Learned estimates of DFT results (not calculations)

Task: estimate the ML-r2SCAN+U and HSE06 result for triclinic VPH₂CO₅ (P1̄, triclinic).
Answer: highest polar LO phonon frequency 3163 1/cm

Q: What does ML-r2SCAN and HSE06 give for monoclinic Sn₇Co₅Ca₃Ba₆O₃₀ (C2, monoclinic)?
A: The highest polar LO phonon frequency is 724 1/cm.

Q: What does ML-r2SCAN and r2SCAN+rVV10 give for orthorhombic AuLaSrSe₃ (Pnma, orthorhombic)?
A: The highest polar LO phonon frequency is 198 1/cm.

Task: estimate the ML-DFT-r2SCAN result for triclinic Ba₂As₆O₁₁ (P1, triclinic).
Answer: highest polar LO phonon frequency 874 1/cm

Q: What does ML-r2SCAN and r2SCAN+rVV10 give for monoclinic AlCa₃Rb₃Sb₄ (P2₁/m, monoclinic)?
A: The highest polar LO phonon frequency is 314 1/cm.

Task: estimate the ML-r2SCAN and r2SCAN+rVV10 result for orthorhombic Rb₂SiAs₂ (Ibam, orthorhombic).
Answer: highest polar LO phonon frequency 401 1/cm

Q: What does ML-r2SCAN+rVV10 and r2SCAN give for orthorhombic Cs₂SiAs₂ (Ibam, orthorhombic)?
A: The highest polar LO phonon frequency is 397 1/cm.

Task: estimate the ML-r2SCAN+rVV10 and r2SCAN result for tetragonal HfMg₂O₄ (P4₁22, tetragonal).
Answer: highest polar LO phonon frequency 737 1/cm

Q: What does ML-r2SCAN and r2SCAN+rVV10 give for rhombohedral Mg₄GeTe₅ (R3̄m, rhombohedral)?
A: The highest polar LO phonon frequency is 253 1/cm.

Task: estimate the ML-r2SCAN+U and HSE06 result for Ba4Hf2Mn4Pb2O17 (P21/c).
Answer: highest polar LO phonon frequency 768 1/cm

Task: estimate the ML-DFT-r2SCAN result for monoclinic AlLiSi₄O₁₀ (P2/c, monoclinic).
Answer: highest polar LO phonon frequency 1305 1/cm

Q: What does ML-r2SCAN and r2SCAN+rVV10 give for Sr3LuTe2BrO3F2 (Pmm2)?
A: The highest polar LO phonon frequency is 617 1/cm.